Ta3NbAl4W4O28 (Pmma)
functional: ML-HSE06
high-frequency dielectric constant: 3.84